Within an ML model of the study of adsorption in HSE06 (starting from r²SCAN's structures), the (001) surface of lanthanum magnesium tin nitride La2MgSnN [P4/mmm] is found to have an adsorption energy E_ads of H at the HSE06 level of -0.63 eV.
The (001) surface of tantalum gallium arsenide Ta5GaAs [P4/mmm] was studied in an ML model of the study of adsorption in HSE06+D4 (starting from r²SCAN's structures), where its ΔE_ads of H (HSE06-D4) equals -1.07 eV.